These calculated values have been blurred a little, so none is exact.

The short answer is that the approximate PBE0 metastable (1-/2-) CTL above the VBM for a silicon–nitrogen divacancy (V(Si)–V(N)) in beta-trisilicon tetranitride is about 2.82 eV.
Based on approximate DFT (r2SCAN), the energy on the Ga site in the eighth atomic layer of GaSb relative to the main interface site for Al in place of Ga at the interface of InAs on GaSb(001) (1.33×10¹⁴ per cm²) is estimated at -0.07 eV.
In the approximate r²SCAN (VASP, on a learned potential's structure, cutoff ev: 450, mesh ang: 32, semicore: True) description of a Σ11(113) grain boundary in Rh with N in hole 1, in a 2-fold cell, the mean segregation energy ΔE_seg per point defect is about -0.7 eV.
Based on approximate DFT (r2SCAN), the dopant energy at the interface relative to that in bulk Si0.75Ge0.25 for substitutional Se on Ge or Si sites at the Si0.75Ge0.25/Si(110) interface (2D concentration of 0.6×10¹⁴ atoms per cm²) (remark: the alloy is an ordered stand-in) is estimated at 0.00 eV.
Next is a Zn–F defect pair (Zn(Ga)–F(O)) in monoclinic gallia, where approximate hybrid DFT (HSE06) puts the pair binding energy (positive = bound) for neutral pair from neutral constituents at 3.7 eV.
Checked the approximate hybrid DFT (HSE06) (3-/4-) CTL below the CBM for C on N's site next to a vacancy of N in β-Si3N4 (P63/m) (remark: C_N–v_N(-4) may not be converged; at or just beyond a band edge in HSE06) and got about -0.9 eV.
We consider a vacancy–O defect pair (V(W)–O(S)) in tungstenite (tungsten disulphide) (P6_3/mmc, hexagonal), for which the approximate hybrid DFT (HSE06) pair binding energy (positive = bound) for neutral pair from neutral constituents is about -0.2 eV.
Evaluating the energy change on moving from the main interface site to an interstitial site in the interface for H_i at the In0.5Ga0.5P/GaAs(001) heterointerface (2D concentration of 1.56×10¹⁴ atoms per cm²) with approximate hybrid DFT (HSE06) gives about 0.02 eV.
